* AlAsSb (75% Sb)/AlGaSb (43.75% Al) heterojunction, pseudomorphic on InAs0.8125Sb0.1875(001): ML-HSE06 + spin-orbit coupling (remark: this method failed a lab check) ΔE_c (Al0.4375Ga0.5625Sb relative to AlAs0.25Sb0.75) 0.07 eV
* AlGaN (12.5% Al)/InN heterojunction, pseudomorphic on AlN(0001): ML-HSE06 + spin-orbit coupling (remark: this method failed a lab check) ΔE_c (InN relative to Al0.125Ga0.875N) -1.52 eV
* Zn0.5625Mg0.4375S0.6875Se0.3125/Hg0.125Zn0.875S0.25Se0.75 heterojunction, pseudomorphic on GaAs(001): ML-HSE06 + spin-orbit coupling (remark: this method failed a lab check) ΔE_c (Hg0.125Zn0.875S0.25Se0.75 relative to Zn0.5625Mg0.4375S0.6875Se0.3125) -0.58 eV
* ZnS0.375Se0.3125Te0.3125/Al0.875Ga0.125As0.75Sb0.25 on GaAs(001): ML-HSE06 + spin-orbit coupling (remark: this method failed a lab check) ΔE_c (Al0.875Ga0.125As0.75Sb0.25 relative to ZnS0.375Se0.3125Te0.3125) 0.02 eV
* AlGaSb (12.5% Al)/In0.125Al0.6875Ga0.1875As0.4375Sb0.5625 heterojunction, pseudomorphic on InAs(001): ML-HSE06 + spin-orbit coupling (remark: this method failed a lab check) ΔE_c (In0.125Al0.6875Ga0.1875As0.4375Sb0.5625 relative to Al0.125Ga0.875Sb) 0.14 eV
* InP/GaAs0.5P0.5 on Ge(110): ML-HSE06 + spin-orbit coupling (remark: this method failed a lab check) ΔE_c (GaAs0.5P0.5 relative to InP) 0.30 eV
* ZnCdSe (68.75% Zn)/InAlAs (6.25% In) heterojunction, pseudomorphic on GaSb(001): ML-HSE06 + spin-orbit coupling (remark: this method failed a lab check) ΔE_c (In0.0625Al0.9375As relative to Zn0.6875Cd0.3125Se) 0.37 eV
* AlGaN (12.5% Al)/In0.3125Al0.25Ga0.4375N heterojunction, pseudomorphic on GaN(0001): ML-HSE06 + spin-orbit coupling (remark: this method failed a lab check) ΔE_c (In0.3125Al0.25Ga0.4375N relative to Al0.125Ga0.875N) -0.70 eV
* In0.625Ga0.375As0.875Sb0.125/Al0.125Ga0.875As0.25Sb0.75 heterojunction, pseudomorphic on InP(110): ML-HSE06 + spin-orbit coupling (remark: this method failed a lab check) ΔE_c (Al0.125Ga0.875As0.25Sb0.75 relative to In0.625Ga0.375As0.875Sb0.125) 0.74 eV
* In0.125Al0.8125Ga0.0625As0.0625P0.9375/Ge heterojunction, pseudomorphic on GaAs0.1875P0.8125(001): ML-HSE06 + spin-orbit coupling (remark: this method failed a lab check) ΔE_c (Ge relative to In0.125Al0.8125Ga0.0625As0.0625P0.9375) 0.27 eV
* InAlP (31.25% In)/InAsP (68.75% P) heterojunction, pseudomorphic on GaAs(001): ML-HSE06 + spin-orbit coupling (remark: this method failed a lab check) ΔE_c (InAs0.3125P0.6875 relative to In0.3125Al0.6875P) -0.31 eV
* In0.25Ga0.75As0.1875P0.8125/AlGaP (93.75% Al) heterojunction, pseudomorphic on Al0.9375Ga0.0625P(110): ML-HSE06 + spin-orbit coupling (remark: this method failed a lab check) ΔE_c (Al0.9375Ga0.0625P relative to In0.25Ga0.75As0.1875P0.8125) -0.33 eV
* Zn0.375Cd0.625S0.0625Se0.9375/In0.5625Ga0.4375As0.9375P0.0625 heterojunction, pseudomorphic on InP(110): ML-HSE06 + spin-orbit coupling (remark: this method failed a lab check) ΔE_c (In0.5625Ga0.4375As0.9375P0.0625 relative to Zn0.375Cd0.625S0.0625Se0.9375) -0.15 eV
* InAlAs (62.5% In)/CdS heterojunction, pseudomorphic on InAs(001): ML-HSE06 + spin-orbit coupling (remark: this method failed a lab check) ΔE_c (CdS relative to In0.625Al0.375As) -0.13 eV
* Hg0.25Cd0.6875Mg0.0625Te/GaSb heterojunction, pseudomorphic on Cd0.8125Mg0.1875Te(001): ML-HSE06 + spin-orbit coupling (remark: this method failed a lab check) ΔE_c (GaSb relative to Hg0.25Cd0.6875Mg0.0625Te) -0.15 eV
* InAlAs (81.25% In)/In0.625Al0.25Ga0.125As0.6875Sb0.3125 heterojunction, pseudomorphic on GaSb(001): ML-HSE06 + spin-orbit coupling (remark: this method failed a lab check) ΔE_c (In0.625Al0.25Ga0.125As0.6875Sb0.3125 relative to In0.8125Al0.1875As) 0.20 eV